A fitted model's guesses (not first-principles results)

Calculations on Cu2InVSe4 in Ama2 with ML-r2SCAN+rVV10 yield an average linear thermal expansivity at T = 300 K of 17 ppm/K. With ML-r2SCAN, quasi-harmonic to first order, we obtain for monoclinic CaHf$_3$N$_2$O$_2$ in Pm a r2SCAN-calculated average linear thermal expansivity at T = 300 K of 7 ppm/K. With ML-r2SCAN, quasi-harmonic to first order, we obtain for trigonal Ba$_2$SiO$_4$ (barium orthosilicate) in P$\bar{3}$c1 a r2SCAN-calculated average linear thermal expansivity at T = 300 K of 14 ppm/K. With ML-r2SCAN, quasi-harmonic to first order, we obtain for orthorhombic Al$_3$SbZr$_{12}$ in Pmmm a r2SCAN-calculated average linear thermal expansivity at T = 300 K of 8 ppm/K. With ML-DFT (r2SCAN), we obtain for tetragonal Se$_4$Ta$_5$ in I4/m an average linear thermal expansivity at T = 300 K of 10 ppm/K. With ML-DFT (r2SCAN), we obtain for monoclinic RuZn in P2/m an average linear thermal expansivity at T = 300 K of 11 ppm/K. With ML-DFT (r2SCAN), we obtain for tetragonal BiPd$_3$ in I$\bar{4}$ an average linear thermal expansivity at T = 300 K of 16 ppm/K. With ML-DFT (r2SCAN), we obtain for triclinic BeCd$_3$Mg$_8$S$_{12}$ in P1 an average linear thermal expansivity at T = 300 K of 5 ppm/K.